Surrogate-model predictions

Compound, Theory, Remark, Work of separation W_sep [J m-2]
Na2Se (111) (Fm-3m)/LaOF (101) (P4/nmm) stack, ML-predicted r²SCAN+rVV10, -, 0.43
Ta (110) (Im-3m)/GaN (100) (F-43m) stack, ML-predicted r²SCAN+rVV10, this method failed a lab check: work of separation, 5.38